Estimated by a model fitted to DFT

compound & symmetry & system & theory & remark & result \\
\hline
BAs & F-43m & +1 state of the H interstitial, zinc-blende & surrogate HSE06 & - & diffusion barrier 0.67 eV \\
diamond cubic Si & - & interstitial Na next to interstitial Si & estimated HSE06 & - & binding energy for all-neutral constituents 1.06 eV \\
Hf0.5Zr0.5O2 in hafnia's polar orthorhombic form, with Hf and Zr in alternate (001) planes & - & arsenic atom occupying a zirconium site next to gallium in place of one zirconium atom & estimated HSE06 & - & complex binding energy with E_F at the host's own trapped hole's level 0.37 eV \\
α-Al2O3 & - & I on O's site next to Y on Al's site & ML-HSE06 & shallow levels aren't counted & +1/-1 level, VBM-referenced 7.3 eV \\
NiSi & - & As_Ni-V_Ni pair, orthorhombic & estimated r2SCAN & - & kinetic barrier to long-range diffusion 2.33 eV \\
monoclinic Ga2O3 & - & Si on the Ga site next to Si on the O site & estimated HSE06 & shallow levels aren't counted & transition level above valence band (+3/+1) 2.08 eV \\
BeO & P63mc & Ta migration by the interstitial mechanism, wurtzite, charge +2 & surrogate r2SCAN & - & activation energy for migration 1.74 eV \\
GaP & F-43m & migration of interstitial Ta, zinc-blende, charge +5 & ML-predicted r2SCAN & - & hopping barrier for long-range diffusion 2.58 eV \\
monoclinic HfO2 & - & nearest-neighbor pair of a P_O substitution and Cu on the Hf site & ML-estimated HSE06 & - & binding energy (positive if they attract) (Cu_Hf(-2) + P_O(0) → Cu_Hf–P_O(-2)) 2.18 eV \\
C-type Y2O3 & - & N_O substitution next to a manganese atom at an interstitial site & ML-estimated HSE06 & - & binding energy (positive if they attract) (N_O(-1) + Mn_i(+2) → N_O–Mn_i(+1)) 1.53 eV \\
zinc-blende InP & F-43m & substitutional hafnium on the indium sublattice next to phosphorus substituting for indium & estimated HSE06 & shallow levels aren't counted & transition level for +3/+2 relative to the VBM 0.61 eV \\
α-quartz SiO2 & - & Fe atom occupying a Si site beside C in place of one O atom & ML-predicted HSE06 & shallow levels aren't counted & 0/-1 thermodynamic level below the CBM 3.41 eV \\
C54 TiSi2 & - & Se_Ti–V_Ti complex & ML-estimated r2SCAN & - & hopping barrier for long-range diffusion 3.98 eV \\
alpha-quartz GeO2 & P3121 & Na interstitial and Sc occupying one Ge site on neighbouring sites & ML-predicted HSE06 & - & binding energy (Fermi level at the conduction band's bottom) 0.15 eV \\
BN & F-43m & In occupying one B site as a nearest neighbour of the H_i defect & estimated HSE06 & - & binding energy (positive if they attract) (In_B(0) + H_i(-1) → In_B–H_i(-1)) 0.55 eV \\
Cu2O & - & Ge on interstitial sites in the 0 charge state, cuprite & ML-estimated r2SCAN & - & hopping barrier for long-range diffusion 0.43 eV \\
ZnO & P63mc & sulfur migration by the interstitial mechanism, wurtzite, charge -2 & ML-predicted r2SCAN & - & migration barrier 1.03 eV \\
AlN & P63mc & Bi_int [+1], wurtzite & surrogate HSE06 & - & kinetic barrier to long-range diffusion 1.17 eV \\
GaN & - & interstitial Mo atom in the 0 charge state, wurtzite & ML-predicted r2SCAN & - & activation energy for migration 1.69 eV \\
Ge & - & mobile interstitial Mg [0], diamond-cubic & surrogate HSE06 & - & long-range migration barrier 1.13 eV \\
monoclinic ZrO2 & P21/c & Ga_Zr-O_i pair & estimated HSE06 & shallow levels aren't counted & ε(+2/+1) referenced to the valence band edge 0.54 eV \\
bixbyite In2O3 & Ia-3 & Nb_In-W_In complex & estimated HSE06 & - & binding energy, neutral complex from neutral partners -0.79 eV \\
zinc-blende ZnTe & - & mobile interstitial Ti carrying total charge +4 & ML-estimated r2SCAN & - & migration barrier 1.52 eV \\
fluorite CaF2 & - & Be atom occupying a Ca site paired with substitutional La on the Ca sublattice & ML-estimated HSE06 & - & binding energy for E_F pinned at the conduction band's bottom 0.89 eV \\
2H-WSe2 & P63/mmc & complex of a beryllium atom occupying a tungsten site and a copper interstitial & ML-estimated HSE06 & shallow levels aren't counted & thermodynamic charge transition level (-1/-2) from the valence band 0.73 eV \\
zinc-blende GaAs & - & Ag on Ga's site next to B on Ga's site & estimated HSE06 & - & binding energy (positive if they attract) (Ag_Ga(-1) + B_Ga(0) → Ag_Ga–B_Ga(-1)) 0.18 eV \\
3C-SiC & F-43m & complex of Co at an interstitial site and B substituting for C at nearest-neighbour separation & ML-estimated HSE06 & - & defect-pair binding energy for B_C(-1) + Co_i(+2) → B_C–Co_i(+1) 1.81 eV \\
In0.5Ga0.5As, with In and Ga in alternate (001) planes (the real alloy is mostly random) & - & nearest-neighbour pair of Ag occupying one In site and substitutional C on the Ga site & ML-predicted HSE06 & shallow levels aren't counted & 0/-1 ionization level above the VBM 0.23 eV \\
zircon-type ZrSiO4 & - & Cl substituting for O next to Hf substituting for Zr & ML-predicted HSE06 & - & binding energy, neutral complex from neutral partners 0.47 eV \\
anatase TiO2 & - & magnesium in place of one titanium atom beside substitutional iron on the titanium sublattice & surrogate HSE06 & shallow levels aren't counted & transition level above valence band (+1/0) 1.04 eV \\
β-Si3N4 & - & Be on Si's site next to S on N's site & surrogate HSE06 & - & binding energy, neutral complex from neutral partners 5.95 eV \\
hexagonal La2O3 & - & complex of substitutional Be on the La sublattice and Sb on the La site & estimated HSE06 & shallow levels aren't counted & distance of the -4/-5 level below the conduction band 0.05 eV \\